ML-HSE06 predicts that a (101)-oriented Cd₂SnSiP₄ surface (I4̄) (from the bulk band edges) has an EA of 3.5 eV.
ML-r2SCAN+U predicts that ZnCoF₅ (C2/c) has a c-axis hole effective mass of 3 mₑ.
ML-r²SCAN gives YTiMg (P4/nmm) an elastic modulus c13 of 41 GPa.
ML-r2SCAN+rVV10 shifted to the HSE06 gap predicts that AuInTe₂ (I4̄2m) has a birefringence (λ = 589 nm) of 0.16.
ML-r2SCAN+rVV10 gives a (010)-oriented RbAgUSe₃ surface (Cmcm) (from the bulk band edges) an EA of 2.0 eV.
ML-r2SCAN+rVV10 predicts that BiRhSe2 (R-3m) has a Young's modulus (Y) of 54 GPa.
ML-r2SCAN+U predicts that Nd₂MgNpCd₂O₉ (P2₁/c) has an electron effective mass for density of states calculations of 12 mₑ.
ML-r2SCAN+U gives BaCo(AsO₄)F (P2₁2₁2₁) an elastic modulus c11 of 115 GPa.
ML-r2SCAN+rVV10 predicts that Sr₂PbCl₆ (P3̄1m) has a splitting of the top two valence bands of 0.86 eV.
ML-r²SCAN gives Ca4TbAlNi2N4 (Pmmm) (remark: 4f moments left out) a maximum sphere-projected spin moment of 0.5 μB.
ML-r²SCAN gives Bi₂Te₃ (R3̄c) a r²SCAN energy gap without spin-orbit interaction of 0.8 eV.
ML-r²SCAN gives Sc2RuSi2 (P4/mbm) a DOS at the Fermi level of 0.43 per eV per atom.
ML-r2SCAN+U shifted to the HSE06 gap predicts that Ni2PbO4 (Fd-3m) has a direct absorption onset at α = 10 μm⁻¹ of 2.6 eV.
ML-r2SCAN+rVV10 gives Mg₃As₄ (Fdd2) an elastic modulus c13 of 35 GPa.
ML-r2SCAN+rVV10 gives O20H44Li2N4 (P-1) a first-order pressure coefficient of the electronic gap of 132 meV/GPa.
ML-r2SCAN+U gives LiAl3Fe2P2O14 (Pbca) an E(lowest non-FM order) − E(FM) of -11 meV per magnetic atom.
ML-r2SCAN shifted to the HSE06 gap predicts that Al₄GeC₄ (P6₃mc) has a direct absorption onset at α = 1 μm⁻¹ of 3.0 eV.
ML-r²SCAN predicts that InCuSn₂ (C2/m) has a Pugh's ratio B/G of 2.7.
ML-r²SCAN gives Ba₂Ag₅Ga (I4mm) a volume of 27 A^3/atom.
ML-r2SCAN+rVV10 gives F₅O₈ (F4̄3m) a Poisson's ratio (μ) of 0.33.
ML-r2SCAN+rVV10 predicts that TeO2(OH)2 (P212121) has a mh* (DOS) of 7 mₑ.
ML-r²SCAN gives HfNi₂Si₃ (I4/mmm) a degree of spin polarization of the current of 16 %.
ML-r²SCAN gives Ca₂ScAu₃As₄ (P4̄m2) a transverse elastic wave velocity vt of 1.4 km s⁻¹.
ML-r²SCAN predicts that Y₂Ni₄AlGe₃ (P4̄m2) has an ε″ (interband, 3 eV) of 9.